# Output of a DFT surrogate for possibly hypothetical materials (not simulated directly)

compound & symmetry & method & longitudinal elastic wave velocity (vl) [km s⁻¹] \\
\hline
BaMnN₃Np & P2₁/m & ML-DFT (r2SCAN) & 4.45 \\
PdRuSbY & F-43m & ML-DFT (r2SCAN) & 4.35 \\
AgPrSn & P-62m & ML-DFT (r2SCAN) & 3.95 \\
GaHg₂ & P6/mmm & ML-DFT (r2SCAN) & 2.35 \\
Ba₁₆Ca₁₀O₄₃Se₇ & C222 & ML-DFT (r2SCAN) & 5.23 \\
Br₄CuK₂ & Pnma & ML-r2SCAN+rVV10 & 2.49 \\
Be₅NiY₆ & Cmmm & ML-DFT (r2SCAN) & 5.22 \\
Gd2Y6Ga2Co2Cu5 & Immm & ML-DFT (r2SCAN) & 4.13 \\
Ag₂GaZr & P4/mmm & ML-DFT (r2SCAN) & 4.30 \\
SrZn₃H₁₂C₁₂N₈ & R3 & ML-r2SCAN+rVV10 & 3.59 \\
LaMg3Pd2 & P6/mmm & ML-DFT (r2SCAN) & 4.32 \\
InLaO & P4/nmm & ML-DFT (r2SCAN) & 3.42 \\
Bi₂CoPtSr & I-4m2 & ML-DFT (r2SCAN) & 3.08 \\
AgAs₆Sr & P4/mmm & ML-DFT (r2SCAN) & 3.69 \\
P₂Rh₂Y & P3₂21 & ML-DFT (r2SCAN) & 5.82 \\
AuNbTi₂ & P4/mmm & ML-DFT (r2SCAN) & 4.71 \\